| compound | symmetry | method | electron polaron mass [m_e] |
|---|---|---|---|
| SnCs₄Te₂Se₂ | P4̄2₁c, #114 | ML-r2SCAN+rVV10 and r2SCAN | 0.75 |